Crystal; Symmetry; Functional; Result
Pt1 Sc1 Si1 Y1; P2_1/m; ML-r2SCAN; plasma frequency 2.17 eV
In1 La2 Sb3 Se4; P-4m2; ML-r2SCAN; plasma frequency 3.86 eV
Au1 Mg4; P3_121; ML-r2SCAN; plasma frequency 4.59 eV
Al1 N1 Sc1 Sm10 Tl6; P-1; ML-r2SCAN; plasma frequency 1.50 eV
RuGe2; I4/mmm; ML-r2SCAN; plasma frequency 3.24 eV
Hf6AuSn; C2/c; ML-r2SCAN; plasma frequency 2.48 eV
Ba1 Ga1 Mg1; Pbcn; ML-r2SCAN; plasma frequency 2.47 eV
Ni1 O4 Rh1 Sr1; Imma; ML-r2SCAN+U; plasma frequency 0.90 eV
Ba1 La1 Mg17; R3m; ML-r2SCAN; plasma frequency 2.83 eV
CaZn4Hg8; I4/mmm; ML-r2SCAN; plasma frequency 5.64 eV
Cu1 Mn1 Sn1 Te3; P-4m2; ML-r2SCAN+rVV10; plasma frequency 2.00 eV
Mg2 Mn1 Pd9; P2_1/m; ML-r2SCAN; plasma frequency 3.72 eV
In2 Mg1 Pt9; P4/mmm; ML-r2SCAN; plasma frequency 4.73 eV
Fe1 Ir1 Ru1 Ti1; F-43m; ML-r2SCAN; plasma frequency 3.14 eV
Co4 Ga1 Sn3 Sr2; P-4m2; ML-r2SCAN; plasma frequency 2.07 eV
Al1 Nb5 Sn1 Ta1; Pmm2; ML-r2SCAN; plasma frequency 3.33 eV
HfPd12In3; P4/mmm; ML-r2SCAN; plasma frequency 3.60 eV
Co1 Mg1 Ru1; P2_1/m; ML-r2SCAN; plasma frequency 3.63 eV
Pr10Ho3Cu3Hg6; C2/m; ML-r2SCAN, from the Fermi surface; mean plasma frequency 1.91 eV
ScRuIrSi; P1; ML-r2SCAN; plasma frequency 0.90 eV
Zr2Mn2Be3In; P3m1; ML-r2SCAN; plasma frequency 2.17 eV
As4 S1 Sc5; Immm; ML-r2SCAN+rVV10; plasma frequency 3.48 eV
La2PtGe2; I41md; ML-r2SCAN; plasma frequency 2.08 eV
VMoGaC; P-6m2; ML-r2SCAN; plasma frequency 4.07 eV